Machine-learned estimates follow: all values approximate what the named method would give, and none is a calculation or measurement. Some random noise has been added.

Going by ML-estimated HSE06, the Eb (positive = bound) for neutral pair from neutral constituents for Ga on Zn's site next to interstitial Au in ZnTe (F-43m) should be 1.2 eV.
Note on a Cu–Li defect pair (Cuᵢ–Li_W) in 2H-WS₂ (P6₃/mmc, hexagonal): pairing energy for neutral defects (energy cost of separating the pair) with ML-estimated HSE06 is 1.9 eV.
The association energy for neutral pair from neutral constituents (energy cost of separating the pair) obtained with ML-estimated HSE06 for interstitial H next to interstitial Pt in rutile TiO2 (P42/mnm) is 0.53 eV.
Modelling the Sc_{i}–Ag_{i} pair in C (#227) with ML-estimated HSE06, one finds that the binding energy (positive if they attract) (between neutral defects) is about 4.11 eV.
The E_b (neutral pair from neutral constituents, positive if bound) for the V_Be–Au_Be pair in bromellite (beryllium oxide), according to ML-estimated HSE06, is about 3.11 eV.
We consider the Ti_B-Mn_i associate in h-BN, for which the ML-estimated HSE06 binding energy (neutral defects, energy cost of separating the pair) is about 1.3 eV.
Our ML-estimated HSE06 estimate of the pair binding energy (neutral defects, positive = bound) for a pair made of a vacant B site and a substitutional Na impurity at the B site (Va$_{\mathrm{B}}$–Na$_{\mathrm{B}}$) in zinc-blende boron nitride is about 1.7 eV.
Within the ML-estimated HSE06 approximation, the binding energy E_b (neutral pair from neutral constituents, positive = bound) for W on La's site next to interstitial vanadium in rhombohedral LaAlO3 (R-3c) takes the value 5.2 eV.
ML-estimated HSE06 predicts the binding energy (positive if they attract) (between neutral defects) for the Si<sub>O</sub>-Au<sub>i</sub> associate in monoclinic Ga<sub>2</sub>O<sub>3</sub> to be about 0.7 eV.
With ML-estimated HSE06, the binding energy for neutral pair from neutral constituents (> 0 is attractive) for an interstitial gold atom complexed with oxygen-site tellurium in C-type O3Y2 is 1.4 eV.
